| Formula | Symmetry | Case | Functional | Barrier height for migration [eV] |
|---|---|---|---|---|
| Hf7PbO16 | I-4m2 | O vacancy migration, ion charge: -2, path: the easiest | ML-r2SCAN on a learned potential's paths | 0.4 |